Estimated by a model fitted to DFT

Formula & Method & Remark & Work of separation [J/m²] \\
\hline
Fd-3m ZrMo2(110) on Pna21 CdP2(110) & ML-predicted r2SCAN+rVV10 & this method failed a lab check: work of separation & 3.18 \\
orthorhombic AlInN2(100) [wurtzite (11-20)] with a tetragonal Zr3Te(100) overlayer & ML-predicted r2SCAN+rVV10 & this method failed a lab check: work of separation & 3.17 \\
Ir(001)/ZrN(110) stack & ML-predicted r2SCAN+rVV10 & this method has passed no lab check, and failed one on pairs that react & 4.78 \\
hexagonal GaN(10-10) with a cubic ZrC(100) overlayer & ML-predicted r2SCAN+rVV10 & this method failed a lab check: work of separation & 1.92 \\
cubic PbSe(110) with a rhombohedral double perovskite Ba2BiSbO6(01-12) overlayer & ML-predicted r2SCAN+rVV10 & - & 0.87 \\
hexagonal TaB2(0001) with a fluorite-type PtIn2(111) overlayer & ML-predicted r2SCAN+rVV10 & - & 2.78 \\
NiAl(110)/Mo2C(101) stack & ML-predicted r2SCAN+rVV10 & this method has passed no lab check, and failed one on pairs that react & 3.21 \\
trigonal MgBr2(0001) with a tetragonal CaHI(001) overlayer & ML-predicted r2SCAN+rVV10 & - & 0.16 \\
P-3m1 Ta2C(01-11) on Fm-3m SrO(100) & ML-predicted r2SCAN+rVV10 & this method failed a lab check: work of separation & 0.96 \\
Pm-3n Nb3Te(100) on Fm-3m PbTe(100) & ML-predicted r2SCAN+rVV10 & this method failed a lab check: work of separation & 1.77 \\
Pbcn W2C(010) on F-43m BeS(110) & ML-predicted r2SCAN+rVV10 & this method failed a lab check: work of separation & 2.2 \\
Fm-3m Ni(111) on F-43m ZnTe(110) & ML-predicted r2SCAN+rVV10 & this method failed a lab check: work of separation & 1.56 \\
C2/m Ni3Sn4(001) on P-6m2 NbN(10-11) & ML-predicted r2SCAN+rVV10 & - & 2.95 \\
cubic SrO(100) with a CsCl-type TiRe(100) overlayer & ML-predicted r2SCAN+rVV10 & this method failed a lab check: work of separation & 1.27 \\
cubic CeO2(111) with a cubic YPt3(111) overlayer & ML-predicted r2SCAN+rVV10 & this method failed a lab check: work of separation & 1.56 \\
Ba(110)/CoSi(110) stack & ML-predicted r2SCAN+rVV10 & this method has passed no lab check, and failed one on pairs that react & 2.17 \\
Pm-3m HoRh(110) on Im-3m Ir3Ge7(110) & ML-predicted r2SCAN+rVV10 & - & 2.93 \\
tetragonal Hf5Te4(100) with a MgCu2-type NdPt2(100) overlayer & ML-predicted r2SCAN+rVV10 & - & 1.67 \\
AgMg(110)/Ti2N(101) stack & ML-predicted r2SCAN+rVV10 & this method has passed no lab check, and failed one on pairs that react & 2.21 \\
hexagonal LaGa2(10-12) with an orthorhombic Ir3Si4(100) overlayer & ML-predicted r2SCAN+rVV10 & - & 2.58 \\
Fe(110)/NbO(110) stack & ML-predicted r2SCAN+rVV10 & this method has passed no lab check, and failed one on pairs that react & 3.51 \\
cubic InP(100) with a rhombohedral Ti8C5(01-12) overlayer & ML-predicted r2SCAN+rVV10 & this method failed a lab check: work of separation & 2.86 \\
orthorhombic PtGe2(110) with a hexagonal Y5Ge3(0001) overlayer & ML-predicted r2SCAN+rVV10 & - & 2.7 \\
eulytine-type Bi4Ge3O12(100) with a hexagonal HfB2(11-20) overlayer & ML-predicted r2SCAN+rVV10 & this method failed a lab check: work of separation & 1.94 \\